Surrogate-model predictions for known or invented materials:

ML-r²SCAN+D3 run on amorphous Si0.07As0.19Te0.74 (remark: a learned potential made the glass) finished: formation energy = 0.10 eV/atom